Estimates, from a fitted model

Columns: ML-estimated band gap [electron-volts]; ML-estimated θ_D [K]
Ag0.64Cl0.5Ca1.83Ga4.74Si1.23O12 = 4.50 440
Ba2Mg0.9Ni0.1MoO6 = 2.35 460
BaMg2N1.95As0.05 = 2.16 440
AgAsS1.9O0.1 = 2.09 190
LaNa0.08Cs0.92O2 = 4.67 260
Na1.97Eu4.03GaAs4 = 0.76 220
Ag2SiS3 (No. 36) = 2.78 220
Na0.57Li0.43AsSe2 = 1.60 200